Estimated by a model fitted to DFT

estimated HSE06 gives Cu on Zn's site next to La on Zn's site in wurtzite ZnO a binding energy for Cu_Zn(0) + La_Zn(+1) → Cu_Zn–La_Zn(+1) of 0.16 eV.
estimated HSE06 gives substitutional Sc on the Si sublattice paired with a vacancy on the Si site in ZrSiO4 [I41/amd] a binding energy for all-neutral constituents of 1.28 eV.
ML-estimated HSE06 gives Zr substituting for Al and one Te atom in place of a host O atom side by side in theta-Al2O3 [C2/m] a binding energy (positive if they attract) (Fermi level at the valence band's top) of -1.03 eV.
surrogate HSE06 predicts that a complex of a Mn_Ga substitution and a nitrogen interstitial in zinc-blende GaAs [F-43m] has a binding energy at E_F = the valence band's top of 0.62 eV.